Surrogate-model predictions

ML-HSE06 gives Cd on Ge's site next to La on Ge's site in rutile GeO2 [P42/mnm] (remark: shallow levels aren't counted) a location of ε(-1/-2) above the valence band edge of 1.52 eV.
ML-predicted HSE06 predicts that a Si_Ti substitution beside a C atom occupying an O site in anatase (TiO2) has an energy gain upon C_O(+2) + Si_Ti(0) → C_O–Si_Ti(+2) of 1.2 eV.
ML-predicted HSE06 gives Y on the Ga sublattice with the P_N substitutional defect as its nearest neighbour in alpha-GaN an association energy for P_N(+1) + Y_Ga(0) → P_N–Y_Ga(+1) of -0.18 eV.
ML-predicted HSE06 gives a complex of a F atom occupying an O site and Fe on the Hf site in o-HfO2 [Pca21] a binding energy (positive if they attract) (F_O(-1) + Fe_Hf(-2) → F_O–Fe_Hf(-3)) of 0.45 eV.
ML-predicted HSE06 predicts that the nearest-neighbour pair of one Ta atom in place of a host Be atom and Mg substituting for Be in wurtzite BeO [P63mc] has an energy lowering upon pairing, Mg_Be(0) + Ta_Be(-1) → Mg_Be–Ta_Be(-1) of 0.72 eV.
surrogate HSE06 predicts that the 1NN complex of one K atom in an interstitial position with substitutional Nb on the Zr site in monoclinic ZrO2 [P21/c] has a Fermi-level-dependent binding energy at mid-gap of -0.02 eV.
surrogate HSE06 predicts that a complex of a single Co interstitial and the Ga_O substitutional defect at nearest-neighbour separation in bixbyite Sc2O3 has a binding energy with the Fermi level at the conduction band's bottom of 0.7 eV.
ML-estimated HSE06 predicts that a Lu_Al substitution next to magnesium on the aluminum site in α-Al2O3 [R-3c] has an energy gain upon Lu_Al(0) + Mg_Al(0) → Lu_Al–Mg_Al(0) of 0.38 eV.
ML-predicted HSE06 predicts that a nearest-neighbor pair of a Zr_Al substitution and O on the N site in wurtzite AlN has a charge-conserving binding energy for O_N(+1) + Zr_Al(+1) → O_N–Zr_Al(+2) of -0.6 eV.
ML-predicted HSE06 predicts that Li on Y's site next to interstitial H in cubic Y2O3 [Ia-3] (remark: shallow levels aren't counted) has a transition level above valence band (-1/-3) of 4.37 eV.
ML-predicted HSE06 gives substitutional C on the As sublattice paired with a Li interstitial in In0.5Ga0.5As, with In and Ga in alternate (001) planes (the real alloy is mostly random) a fixed-charge binding energy (q = 0) of 0.33 eV.
ML-DFT-HSE06 gives the vanadium interstitial next to a missing oxygen atom in monoclinic Ga2O3 a binding energy of the complex (positive if bound) for neutral defects of 0.69 eV.
ML-estimated HSE06 gives the Nb_Si-Sr_Si pair in α-quartz SiO2 an energy lowering upon pairing, Nb_Si(0) + Sr_Si(-2) → Nb_Si–Sr_Si(-2) of 0.47 eV.
estimated HSE06 predicts that interstitial F next to interstitial Li in diamond cubic Si has a complex binding energy with E_F at the valence band's top of -0.14 eV.
ML-predicted HSE06 predicts that the first-neighbour pair formed by a vacant Si site and substitutional Fe on the Si site in beta-Si3N4 (remark: shallow levels aren't counted) has a transition level above valence band (+1/0) of 0.37 eV.
ML-estimated r2SCAN predicts that the 0 state of diffusing Ru interstitials in GaSb (zinc-blende) has a diffusion barrier of 0.82 eV.
estimated HSE06 predicts that a complex of germanium at a tin site and a Na_Sn substitution in rutile SnO2 [P42/mnm] has a binding energy (positive if they attract) (Ge_Sn(0) + Na_Sn(-2) → Ge_Sn–Na_Sn(-2)) of 0.56 eV.
estimated HSE06 gives In on interstitial sites in the +3 charge state in bulk 2H-WS2 a hopping barrier for long-range diffusion of 1.17 eV.
ML-predicted HSE06 predicts that Te on the As sublattice with Ta substituting for Al as its nearest neighbour in zinc-blende AlAs [F-43m] (remark: shallow levels aren't counted) has a +2/+1 ionization level above the VBM of 0.76 eV.
ML-estimated HSE06 predicts that C on P's site next to interstitial K in zinc-blende InP has a neutral binding energy of 1.76 eV.
ML-estimated HSE06 gives substitutional Si on the Al sublattice next to W at a La site in rhombohedral LaAlO3 [R-3c] (remark: shallow levels aren't counted) a transition level above valence band (0/-1) of 4.79 eV.
surrogate HSE06 predicts that C at a site normally held by O and Te on the O sublattice on neighbouring sites in Hf0.5Zr0.5O2 in hafnia's polar orthorhombic form, with Hf and Zr in alternate (001) planes (remark: shallow levels aren't counted) has a E(+4/+2) − E_VBM of 2.64 eV.
ML-r2SCAN gives vacancy-mediated Sc_Cd (V_Cd partner) in the -1 charge state in CdTe [F-43m] (zinc-blende) a long-range migration barrier of 1.19 eV.
estimated HSE06 gives interstitially diffusing Bi in the +3 charge state in ZnSe [F-43m] (zinc-blende) a migration energy of 1.35 eV.